# ML estimates for materials that may not exist

When a PdSi(011) [Pnma] contact to Co3O4(100) [Fd-3m] is calculated with ML-r2SCAN+rVV10 with HSE06 band edges (remark: this method failed a lab check), the electron barrier is 1.33 eV. We ran ML-r2SCAN+rVV10 on amorphous Ni36Ta35Zr29 oxide (remark: a learned potential made the glass) and found that its Young's modulus is 112 GPa. We ran ML-DFT-r2SCAN on Gd3Co4Ge4 [Immm] and found that its bulk modulus is 103 GPa. We ran ML-r2SCAN+rVV10 with HSE06 band edges on KBr(110) [Fm-3m] deposited on MgAl2O4(100) [Fd-3m] and found that its valence offset (film less substrate) is 0.76 eV. When PZT 50/50 [P4mm] is calculated with ML-r2SCANh, the electronic permittivity is 5.57. We ran ML-r2SCAN+rVV10 on LaZn3P3 [P6_3/m] (remark: without LO-TO splitting) and found that its highest zone-center phonon frequency is 341 cm⁻¹. When the (10-10) surface of BiAgS2 [P-3m1] is calculated with ML-r2SCAN+rVV10, the ionization potential is 5.34 eV. When the (210) surface of Dy2Zr2O7 pyrochlore is calculated with ML-DFT-r2SCAN, the surface energy is 1.45 J/m².